According to ML-r2SCAN+rVV10, monolayer SnSe2 on a HfTe2 electrode has a unrelaxed work of separation of 0.22 J/m².
At the ML-r2SCAN+rVV10 level, monolayer MoSi2N4 on a Pt(111) electrode shows a unrelaxed work of separation of 0.55 J/m².
At the ML-r2SCAN+rVV10 level, monolayer PtSe2 on NiTe2 shows a unrelaxed work of separation of 0.32 J/m².
At the ML-r2SCAN+rVV10 level, monolayer ZrS2 on a Nb(110) electrode shows a unrelaxed work of separation of 2.94 J/m².
At the ML-r2SCAN+rVV10 level, monolayer SnSe2 on a Bi(0001) electrode shows a unrelaxed work of separation of 0.37 J/m².
At the ML-r2SCAN+rVV10 level, monolayer MoSSe (Se side down) on HfSiS shows a unrelaxed work of separation of 0.30 J/m².
At the ML-r2SCAN+rVV10 level, monolayer Bi2Se3 on a Nb(110) electrode shows a unrelaxed work of separation of 5.31 J/m².
At the ML-r2SCAN+rVV10 level, monolayer WS2 on a NiTe2 electrode shows a unrelaxed work of separation of 0.29 J/m².
At the ML-r2SCAN+rVV10 level, monolayer HfSe2 on a ZrSiSe electrode shows a unrelaxed work of separation of 0.26 J/m².
According to ML-r2SCAN+rVV10, monolayer ZrS2 on a Td-MoTe2 electrode has a unrelaxed work of separation of 0.27 J/m².
According to ML-r2SCAN+rVV10, monolayer GaTe on a Re(10-10) electrode has a unrelaxed work of separation of 1.98 J/m².
At the ML-r2SCAN+rVV10 level, monolayer SnSe on a Td-WTe2 electrode shows a unrelaxed work of separation of 0.35 J/m².
According to ML-r2SCAN+rVV10, monolayer Sb2Te3 on Pb(110) has a unrelaxed work of separation of 0.47 J/m².
According to ML-r2SCAN+rVV10, monolayer SnSe2 on a Mg(0001) electrode has a unrelaxed work of separation of 6.53 J/m².
According to ML-r2SCAN+rVV10, monolayer PbI2 on HfN(100) has a unrelaxed work of separation of 1.74 J/m².
According to ML-r2SCAN+rVV10, monolayer GaS on a Tl(0001) electrode has a unrelaxed work of separation of 0.32 J/m².
According to ML-r2SCAN+rVV10, monolayer MoSSe (Se side down) on Pb(100) has a unrelaxed work of separation of 0.38 J/m².
At the ML-r2SCAN+rVV10 level, monolayer GeS on a Fe(110) electrode shows a unrelaxed work of separation of 3.27 J/m².
According to ML-r2SCAN+rVV10, monolayer GeSe on a Fe(110) electrode has a unrelaxed work of separation of 3.29 J/m².
According to ML-r2SCAN+rVV10, monolayer α-In2Se3 (tetrahedral In down) on a W(110) electrode has a unrelaxed work of separation of 5.14 J/m².
At the ML-r2SCAN+rVV10 level, monolayer ZrSe2 on a Cu(110) electrode shows a unrelaxed work of separation of 1.13 J/m².
According to ML-r2SCAN+rVV10, monolayer InSe on a Ga(010) electrode has a unrelaxed work of separation of 0.41 J/m².
According to ML-r2SCAN+rVV10, monolayer WSSe (S side down) on a Cu3Au(111) electrode has a unrelaxed work of separation of 0.72 J/m².
According to ML-r2SCAN+rVV10, monolayer PtTe2 on an IrTe2 electrode has a unrelaxed work of separation of 0.53 J/m².
At the ML-r2SCAN+rVV10 level, monolayer phosphorene on a PtTe2 electrode shows a unrelaxed work of separation of 0.33 J/m².
According to ML-r2SCAN+rVV10, monolayer MoSe2 on a NbN(100) electrode has a unrelaxed work of separation of 1.05 J/m².
According to ML-r2SCAN+rVV10, monolayer HfS2 on Ir(111) has a unrelaxed work of separation of 1.37 J/m².
At the ML-r2SCAN+rVV10 level, monolayer WSi2N4 on a TaSe2 electrode shows a unrelaxed work of separation of 0.31 J/m².
According to ML-r2SCAN+rVV10, monolayer GaTe on AuAl2(111) has a unrelaxed work of separation of 0.44 J/m².
At the ML-r2SCAN+rVV10 level, monolayer phosphorene on a Mo(110) electrode shows a unrelaxed work of separation of 4.83 J/m².
At the ML-r2SCAN+rVV10 level, monolayer SnS2 on a Mo(110) electrode shows a unrelaxed work of separation of 7.72 J/m².
According to ML-r2SCAN+rVV10, monolayer SnS on HfN(100) has a unrelaxed work of separation of 1.93 J/m².